Properties predicted by machine learning for known or invented materials (not simulated directly).

[ML-r2SCAN+rVV10 with HSE06 band edges] cobalt aluminide (110) on a Mg-terminated potassium magnesium fluoride (001) substrate: E_c − E_F at the interface = 4.51 eV
[ML-r2SCAN+rVV10 with HSE06 band edges] Pt(111) on LaInO3(001) (orthorhombic perovskite structure): E_c − E_F at the interface = 2.18 eV
[ML-r2SCAN+rVV10 with HSE06 band edges] scandium trialuminide (111) on a lanthanum scandate (010) substrate: E_c − E_F at the interface = 2.31 eV
[ML-r2SCAN+rVV10 with HSE06 band edges] silver (001) on a K-terminated potassium magnesium fluoride (001) substrate: E_c − E_F at the interface = 5.30 eV
[ML-r2SCAN+rVV10 with HSE06 band edges] platinum (001) on a beryllium oxide (11−20) substrate: E_c − E_F at the interface = 5.88 eV
[ML-r2SCAN+rVV10 with HSE06 band edges] palladium (111) on a lithium fluoride (110) substrate: E_c − E_F at the interface = 6.49 eV
[ML-r2SCAN+rVV10 with HSE06 band edges] titanium aluminide (101) on a disilicon dinitride oxide (110) substrate: E_c − E_F at the interface = 3.68 eV
[ML-r2SCAN+rVV10 with HSE06 band edges] silver (001) on a Mg-terminated potassium magnesium fluoride (001) substrate: E_c − E_F at the interface = 4.44 eV
[ML-r2SCAN+rVV10 with HSE06 band edges] iridium (111) on an yttrium tantalate (−111) substrate: E_c − E_F at the interface = 2.41 eV
[ML-r2SCAN+rVV10 with HSE06 band edges] Cu3Au (111) on a corundum-structured gallium oxide (01−12) substrate: E_c − E_F at the interface = 1.47 eV
[ML-r2SCAN+rVV10 with HSE06 band edges] cerium (001) on a strontium fluoride (111) substrate: E_c − E_F at the interface = 1.79 eV
[ML-r2SCAN+rVV10 with HSE06 band edges] cobalt aluminide (110) on a cadmium fluoride (110) substrate: E_c − E_F at the interface = 0.09 eV
[ML-r2SCAN+rVV10 with HSE06 band edges] lead (111) on a lithium aluminate (100) substrate: E_c − E_F at the interface = 2.32 eV
[ML-r2SCAN+rVV10 with HSE06 band edges] gold (111) on a lithium niobate (11−20) substrate: E_c − E_F at the interface = 1.26 eV
[ML-r2SCAN+rVV10 with HSE06 band edges] ruthenium aluminide (110) on a tantalum pentoxide (111) substrate: E_c − E_F at the interface = 1.11 eV
[ML-r2SCAN+rVV10 with HSE06 band edges] bismuth (0001) on a molybdenum trioxide (100) substrate: E_c − E_F at the interface = 0.43 eV